Surrogate-model predictions

{"formula": "V (100) [Im-3m] on a Ta2C (01-11) [P-3m1] substrate", "xc": "estimated r2SCAN+rVV10", "work of separation [J m⁻²]": 4.71}
{"formula": "BaAu2P4 (011) [Fddd] on a HgF2 (111) [Fm-3m] substrate", "xc": "estimated r2SCAN+rVV10", "work of separation [J m⁻²]": 1.87}
{"formula": "RuAl (110) on YVO4 (110)", "xc": "estimated r2SCAN+rVV10", "remark": "this method failed a lab check: a work of adhesion's change between two substrates", "work of separation [J m⁻²]": 1.06}
{"formula": "BaSiO3 (001) [P212121] on an AlInN2 (110) [Pmc21] [wurtzite (10-10)] substrate", "xc": "estimated r2SCAN+rVV10", "work of separation [J m⁻²]": 1.64}
{"formula": "PbTiO3 (210) [P4mm] on a CuI (100) [F-43m] substrate", "xc": "estimated r2SCAN+rVV10", "work of separation [J m⁻²]": 0.77}
{"formula": "Ir2Si (100) [Pnma] on a PtIn2 (111) [Fm-3m] substrate", "xc": "estimated r2SCAN+rVV10", "work of separation [J m⁻²]": 2.86}
{"formula": "Ti (10-11) [P63/mmc] on a Ti2AlN (0001) [P63/mmc] substrate", "xc": "estimated r2SCAN+rVV10", "work of separation [J m⁻²]": 4.6}
{"formula": "FeSe2 (010) [Pnnm] on a Sb2TeSe2 (0001) [R3m] substrate", "xc": "estimated r2SCAN+rVV10", "work of separation [J m⁻²]": 0.34}